Estimated by a model fitted to DFT

PrOCl(001)/AgGaS2(101) stack by ML-estimated r²SCAN+rVV10 → ideal work of separation 0.3 J/m^2
PtCoO2(0001)/WC(10-10) stack by ML-estimated r²SCAN+rVV10 → ideal work of separation 5.8 J/m^2
Pbca PdSe2(001) on P-43m Cu3TaTe4(100) by ML-estimated r²SCAN+rVV10 → ideal work of separation 0.6 J/m^2
LaPt2(110)/CdTe(110) stack by ML-estimated r²SCAN+rVV10 (remark: this method failed a lab check: work of separation) → ideal work of separation 1.2 J/m^2
Sc5Si3(10-10)/CaP(10-10) stack by ML-estimated r²SCAN+rVV10 (remark: this method failed a lab check: work of separation) → ideal work of separation 2.4 J/m^2
TaN(10-10) [P-6m2]/SrGa4(112) stack by ML-estimated r²SCAN+rVV10 → ideal work of separation 1.3 J/m^2
P-43m Cu3NbSe4(110) on Cmc21 ZrGeTe4(010) by ML-estimated r²SCAN+rVV10 → ideal work of separation 0.3 J/m^2
Bi2Ir2O7(100)/NbC(100) stack by ML-estimated r²SCAN+rVV10 → ideal work of separation 1.8 J/m^2
Ti3O(0001)/ZrRu(110) stack by ML-estimated r²SCAN+rVV10 → ideal work of separation 4.3 J/m^2
FeNi3(110)/tetragonal MoO2(101) stack by ML-estimated r²SCAN+rVV10 → ideal work of separation 2.6 J/m^2
TiSe2(0001)/ZrGe(010) stack by ML-estimated r²SCAN+rVV10 → ideal work of separation 1.3 J/m^2
Nb2AlC(10-10)/HoRh(110) stack by ML-estimated r²SCAN+rVV10 → ideal work of separation 2.5 J/m^2
P21/c Ba2Bi2O5(011) on R-3m AgInO2(11-20) by ML-estimated r²SCAN+rVV10 → ideal work of separation 1.2 J/m^2
Fe(110)/SiC(11−20) (4H type) interface by ML-estimated r²SCAN+rVV10 (remark: this method failed its lab check) → ideal work of separation 3.7 J/m^2
Fm-3m Cu(110) on I-42d AgInSe2(103) by ML-estimated r²SCAN+rVV10 (remark: this method failed a lab check: work of separation) → ideal work of separation 1.7 J/m^2
Rh(001)/Co2Si-structured Ni2Si(101) interface by ML-estimated r²SCAN+rVV10 (remark: this method has passed no lab check, and failed one on pairs that react) → ideal work of separation 4.6 J/m^2